Estimated by a model fitted to DFT

With surrogate HSE06, we obtain for a complex of P on the O site and a Zn_In substitution in bixbyite In2O3 (space group Ia-3) a binding energy, neutral complex from neutral partners of 2.64 eV.

With estimated HSE06, we obtain for Pd on C's site next to a vacancy of C in diamond a charge-conserving binding energy for Pd_C(+1) + v_C(0) → Pd_C–v_C(+1) of 8.77 eV.

Calculations on Be in place of one Zr atom paired with Ti substituting for Zr in HfZrO4 (space group Pc) (an ordered alloy) with ML-predicted HSE06 yield a charge-neutral pair binding energy of 0.44 eV.

Calculations on Cr(i) in charge state +1 in ZrO2 (tetragonal) with surrogate r2SCAN yield a migration barrier of 2.18 eV.

With ML-estimated HSE06, we obtain for an extra, interstitial Co atom beside a Ga_Sn substitution in rutile SnO2 (remark: shallow levels aren't counted) an energy of the +2/+1 transition below the conduction band bottom of 1.88 eV.

Calculations on the F_As-Li_i complex in zinc-blende GaAs (space group F-43m) with ML-HSE06 yield a neutral complex dissociation energy of 0.67 eV.

With ML-HSE06, we obtain for Nb on Si's site next to interstitial Na in α-quartz SiO2 a binding energy, neutral complex from neutral partners of 2.95 eV.

With ML-estimated HSE06, we obtain for the complex formed by an interstitial hydrogen atom and an interstitial vanadium atom in wurtzite GaN (space group P6<sub>3</sub>mc) an E<sub>b</sub> for neutral pair from neutral constituents (positive = bound) of 2.06 eV.

Calculations on a nearest-neighbor pair of interstitial Ni and Li substituting for Ti in rutile TiO2 (space group P42/mnm) with ML-predicted HSE06 yield a binding energy of the -2 complex of 0.59 eV.

With ML-predicted HSE06, we obtain for the 1NN complex of substitutional Nb on the Ga site with a single Na interstitial in β-Ga2O3 an energy gain upon Nb_Ga(+2) + Na_i(+1) → Nb_Ga–Na_i(+3) of -0.66 eV.

With ML-estimated HSE06, we obtain for a Li_Al substitution beside Fe replacing an Al atom in α-Al2O3 a binding energy associated with Fe_Al(+1) + Li_Al(0) → Fe_Al–Li_Al(+1) of 0.81 eV.

With estimated HSE06, we obtain for a complex of one H atom in an interstitial position and an interstitial Ni atom at nearest-neighbour separation in ceria (CeO2) (space group Fm-3m) (remark: shallow levels aren't counted) a +1/0 thermodynamic level (from VBM) of 3.39 eV.